Compound  Space group  Case  Method  Remark  Result
LuAlCoSiO6  C2/m  -  ML-r2SCAN+U  -  Curie Weiss temperature -3 K
BiLa2K3S6  C2/m  -  ML-r2SCAN with spin–orbit coupling  -  conduction spin splitting coefficient α 0.0000 eV Å
NbTi3O10  P-4m2  -  ML-DD-r2SCANH with spin-orbit coupling  -  excess of the least direct gap over the band gap by DD-r2SCANH 0.063 eV
Mg2PbSe4  Pnma  -  ML-r2SCAN+rVV10  -  density 5.45 g/cm³
C6H6O2Cr  P2_1/c  -  ML-r2SCAN+rVV10 shifted to the HSE06 gap  -  direct absorption at 589 nm 0.0 per μm
RbZn2BO3Br2  R32  zinc monovacancy (V_Zn), in the growth regime where the defect forms most readily  ML-r2SCAN with HSE06 band edges  further charges may be stable  formation energy with Fermi level at valence band top (charge +2) 3.34 eV
Rh7Mo6  R-3m  -  ML-DFT (r2SCAN)  -  log moment slope with log volume 7.07
Sr4As3  R-3m  -  ML-vdW-DF3-opt2  -  volume 31.6 Å³ per atom
C24Pt32SN8O4  P-1  -  ML-r2SCAN+rVV10  -  universal anisotropy index 3.3
Ga4ZnAs4S  R3m  -  ML-DFT (r2SCAN)  -  vibrational free energy (600 K) -146 meV/atom
Sc5O2F8  P21  -  ML-r2SCAN+U  -  bulk over shear modulus 2.16
W2Ru2V4Ti3Zr  P3m1  -  ML-DFT (r2SCAN)  -  mean sound speed 3.23 km/s